Source of all values: a machine-learned model estimating the named method's output, not calculations or measurements. Some random noise has been added.

Turning to an interstitial Mn atom at the interface of Ge(110) with an overlayer of TiN (remark: an idealized interface), the surrogate r2SCAN segregation energy (minimum dopant energy over interface sites minus its energy within the semiconductor) amounts to -3.8 eV.
If you need the interface segregation energy for a single Al interstitial at the buried interface of Ir-covered Ge(001) (remark: an idealized interface), surrogate r2SCAN gives -3.12 eV.
Surrogate r2SCAN predicts the minimum segregation energy (interface minus semiconductor interior, at the most favourable site) for the Hf/Si(001) interface with the F_i defect (remark: an idealized interface) to be -1.3 eV.
In the case of a single In atom replacing Si placed at the IrGe-on-Si(111) interface (remark: an idealized interface), the segregation energy (final minus initial energy as the dopant leaves the semiconductor interior for the best interface site) from surrogate r2SCAN is -0.78 eV.
The table lists the surrogate r2SCAN segregation energy (negative when the best interface site is more stable than a site inside the semiconductor) for interstitial Nb located at the Ge(001)/amorphous Lu2O3 boundary (remark: an idealized interface; a learned potential made the glass) as -4.3 eV.
The best-site segregation energy (interface minus semiconductor interior) that surrogate r2SCAN assigns to the amorphous ErLaO3/Si(001) heterointerface hosting an extra Pd atom between lattice sites (remark: an idealized interface; a learned potential made the glass) is about 0.49 eV.
In this work, the segregation energy (dopant energy at the best interface site minus that inside the semiconductor) for the In-on-Ge substitution at the buried interface of LaSi2-covered Ge(001) (remark: an idealized interface) at the surrogate r2SCAN level is -1.2 eV.
With exchange and correlation described by surrogate r2SCAN, the segregation energy (final minus initial energy as the dopant leaves the semiconductor interior for the best interface site) for an interstitial Ag atom at the plane of contact between Cu3Se2 (relaxed from COD 9009856) and Si(001) (remark: an idealized interface) is about -2.1 eV.
